# Learned estimates of DFT results (not calculations)

## FNbO3Sn in Pna2_1
ML-HSE06 results
predicted electronic band gap: 3.27 eV

## Si64Ta in P-43m
ML-r2SCAN results
remark: without LO-TO splitting
maximum zone-center phonon frequency (no LO-TO splitting): 517 1/cm

## bilayer ThTe2Br2
ML-r2SCAN+rVV10 results
remark: this method failed a lab check
reversible work of separation per unit interface area: 0.229 J m-2

## RbNaLi6Si8O20 in P2/m
ML-r2SCAN+D4 results
static εr: 5.73

## Nd2O3 in Pbcn, (310) surface
ML-r2SCAN results
remark: 4f levels left out
IP: 4.92 eV

## HfP2Ra in I-42d
ML-HSEsol results
static εr: 16.1

## BiSSe6Ti27 in R3, neutral Ti vacancy (V_Ti), at the Ti-rich extreme
ML-r2SCAN results
E_f: 0.51 eV

## Ti3WC4 in R-3m, (0001) surface
ML-r2SCAN results
H adsorption energy (r2SCAN): -1.03 eV

## SrRuO3(010) on CaPtO3(011), coincidence cell 2
ML-r2SCAN+rVV10 results
remark: this method failed a lab check
work of separation (WoS): 2.57 J m-2

## LuTa3O9 in P1, at 300 K
ML-r2SCAN results
lattice thermal conductivity κl in the absence of isotopic disorder: 4.5 W/m-K

## (2 2 1)-oriented AuK3O2 surface in P4_2/mnm, from the bulk band edges
ML-HSE06 results
IP: 3.28 eV

## Ca2N4SbSc in P2/c
ML-r2SCAN+rVV10 results
mh*: 0.89 m_e

## iron in copper at 400 K
ML-r2SCAN results
free energy of solute segregation to grain boundaries: -0.16 eV

## Mo3Sn on amorphous HfO2
ML-r2SCAN results
remark: a learned potential made the glass
unrelaxed W_sep: 0.97 J m-2

## KNdS2 in R-3m, Ge on Nd's site, in the growth that favours it most
ML-r2SCAN+rVV10 with HSE06 band edges results
remark: further charges may be stable
formation energy for EF in the middle of the band gap: 1.37 eV

## Pt3Sn(111) on MoN(0001) (δ-MoN structure)
ML-r2SCAN+rVV10 results
remark: this method failed a lab check
interfacial cleavage energy: 2.49 J m-2

## In0.0625Al0.5Ga0.4375As/InSb heterojunction (substrate: CdS0.625Te0.375(110))
ML-HSE06 + SOC results
remark: this method failed a lab check
conduction band offset of InSb with respect to In0.0625Al0.5Ga0.4375As: 0.26 eV

## ThNI in P4/nmm, S on N's site
ML-r2SCAN+rVV10 with HSE06 band edges results
remark: further charges may be stable
ε(0/+) − Ev: 3.63 eV

## AgCl6Fr2Ga in Fm-3m
ML-r2SCAN+rVV10 results
formation energy from the elements: -1.66 eV atom⁻¹

## AlAs3Ca3 in Cmce, neutral Ca vacancy (V_Ca), at the Ca-rich extreme
ML-r2SCAN+rVV10 results
E_f: 4.52 eV

## (1 0 1)-oriented As4CdTh5 surface in I4/m
ML-r2SCAN results
surface energy: 1.14 J m-2

## C8H2BrIN2S2Se2 in Pc
ML-r2SCAN+rVV10 results
me*: 4.4 m_e

## CuNb3P3S4 in I-4
ML-r2SCAN results
direction-averaged coefficient of linear thermal expansion (CLTE) at 300 K: 8.3 ×10⁻⁶ K⁻¹

## Ga3MnO6 in P1
ML-r2SCAN+U results
remark: without LO-TO splitting
maximum zone-center phonon frequency (no LO-TO splitting): 724 1/cm